CuBSe2 in I-42d, Fe on Cu's site, in the growth that favours it most / ML-r2SCAN with HSE06 band edges (remark: further charges may be stable) / defect formation energy at mid-gap: 1.41 eV
amorphous SiO2/HfO2 with an oxide layer of 75% Ti and 25% Ca / ML-r2SCAN (remark: a learned potential made the glass; this method failed a lab check; the HfO2 is largely crystalline) / Vt shift: -0.266 V
BaZrO₃ in #167, Al atom occupying a Zr lattice site (AlZr) / ML-r2SCAN with HSE06 band edges (remark: further charges may be stable) / trap level Et − Ev (-1/0): 0.93 eV
AlGe2Bi in P-3m1 / ML-PBEsol+SOC / room-temperature resistivity: 40.2 micro-ohm cm
Hf₂CuBi in #11 / ML-r2SCAN / room-temperature resistivity: 49 micro-ohm cm
La6Mn3Zn2Ag4 in R-3m / ML-r2SCAN / bulk modulus B: 49.8 GPa
Ce(111)/TaN-terminated tungsten carbide-type TaN(101̄1) interface / ML-r2SCAN+rVV10 (remark: this method failed a lab check) / interfacial cleavage energy: 3.25 J/m²
TiPdGe on InGaP2(110) / ML-r2SCAN / γ_int: 0.63 J/m²
H28C41N3ClO7 in P-62c / ML-r2SCAN+rVV10 / E_f: -0.15 eV per atom
Bi₀.₅La₀.₅InO₃–SrZrO₃ heterointerface, coherently strained to (001)-oriented KTa₀.₅Sb₀.₅O₃ / an ML model of a dielectric-dependent hybrid+SOC (remark: this method failed a lab check) / conduction band offset Ec(SrZrO₃) − Ec(La₀.₅Bi₀.₅InO₃): 0.62 eV
Sr3Si2B6O16 in P-1, B and Si on each other's sites, charge: 0 / ML-r2SCAN / defect formation energy E_form of a closely spaced antisite pair: 0.85 eV
SiO₂–crystalline Mo₃Ni interface / ML-r2SCAN (remark: a learned potential made the glass) / unrelaxed interfacial separation energy per unit area: 1.56 J/m²